# Output of a DFT surrogate for materials that may not exist

1. Na6CaO4 (space group P42/nmc): ML-r²SCAN+SOC valence spin splitting 0.0 meV
2. monoclinic Sc$_{2}$Be$_{2}$ZnW$_{2}$N$_{8}$ (space group Pm): ML-r²SCAN+SOC valence spin splitting 2.1 meV
3. Tl2LaAcSe4 (space group P2/m): ML-r²SCAN+SOC valence spin splitting 0.0 meV
4. C7H5FN2Se (space group P21/c): ML-r²SCAN+SOC valence spin splitting 0.0 meV
5. rhombohedral H$_{2}$LiRhCl$_{6}$ (space group R3): ML-r²SCAN+SOC valence spin splitting 23.0 meV
6. orthorhombic C$_{14}$H$_{20}$CaO$_{2}$ (space group Fdd2): ML-r²SCAN+SOC valence spin splitting 0.0 meV
7. orthorhombic K$_{2}$TiSeS$_{2}$ (space group Cmcm): ML-r²SCAN+SOC valence spin splitting 0.0 meV
8. orthorhombic ordered K$_{0.5}$Na$_{0.5}$MgP (space group Aea2): ML-r²SCAN+SOC valence spin splitting 0.0 meV
9. monoclinic GeTeSe (space group P2$_{1}$/c): ML-r²SCAN+SOC valence spin splitting 0.0 meV
10. hexagonal RbZnCl$_{3}$ (space group P6$_{3}$/mmc): ML-r²SCAN+SOC valence spin splitting 0.0 meV
11. Be3GeSe4 (space group Pmm2): ML-r²SCAN+SOC valence spin splitting 5.9 meV
12. monoclinic Ca$_{3}$Cd$_{2}$Pb$_{3}$S$_{8}$ (space group Pm): ML-r²SCAN+SOC valence spin splitting 2.8 meV
13. hexagonal Y$_{3}$(TeO$_{6}$)(BO$_{3}$) (space group P6$_{3}$): ML-r²SCAN+SOC valence spin splitting 1.2 meV
14. LiTlThTe3 (space group Cmcm): ML-r²SCAN+SOC valence spin splitting 0.0 meV
15. tetragonal CsBa$_{2}$Ga$_{2}$F$_{11}$ (space group I4/mmm): ML-r²SCAN+SOC valence spin splitting 0.0 meV
16. orthorhombic Tb$_{3}$NbO$_{7}$ (space group Cmcm): ML-r²SCAN+SOC valence spin splitting 0.0 meV
17. Fe3RuS8 (space group P-4m2): ML-r²SCAN+SOC valence spin splitting 0.0 meV
18. Sr5Ca15Si4Ge6 (space group P-1): ML-r²SCAN+SOC valence spin splitting 0.0 meV
19. rhombohedral AlRhS$_{3}$ (space group R$\bar{3}$): ML-r²SCAN+SOC valence spin splitting 0.0 meV
20. tetragonal MgGa$_{2}$SnAs$_{4}$ (space group I$\bar{4}$2m): ML-r²SCAN+SOC valence spin splitting 0.1 meV
21. tetragonal BaICl (space group P4/nmm): ML-r²SCAN+SOC valence spin splitting 0.0 meV
22. orthorhombic LiBeN$_{2}$H$_{5}$F$_{4}$ (space group Pna2$_{1}$): ML-r²SCAN+SOC valence spin splitting 0.0 meV
23. monoclinic SrAl$_{2}$GeO$_{6}$ (space group C2/m): ML-r²SCAN+SOC valence spin splitting 0.0 meV
24. monoclinic Ba$_{4}$Bi$_{6}$Se$_{13}$ (space group P2$_{1}$/m): ML-r²SCAN+SOC valence spin splitting 0.0 meV
25. monoclinic ordered K$_{2}$Mg$_{0.5}$Zn$_{0.5}$Sn (space group C2/m): ML-r²SCAN+SOC valence spin splitting 0.0 meV
26. Rb2SeCl6 (space group Fm-3m): ML-r²SCAN+SOC valence spin splitting 0.0 meV
27. FrRbAt2 (space group R-3m): ML-r²SCAN+SOC valence spin splitting 0.0 meV
28. CrSiSe3 (space group R-3): ML-r²SCAN+SOC valence spin splitting 0.0 meV
29. monoclinic Bi$_{3}$(SeO$_{6}$)(BO$_{3}$) (space group C2): ML-r²SCAN+SOC valence spin splitting 4.0 meV
30. orthorhombic BeVO$_{3}$Br (space group Pnma): ML-r²SCAN+SOC valence spin splitting 0.0 meV
31. Na15Ag3Sn4Bi2 (space group R-3m): ML-r²SCAN+SOC valence spin splitting 0.0 meV
32. CsPtAtO6 (space group P312): ML-r²SCAN+SOC valence spin splitting 102.7 meV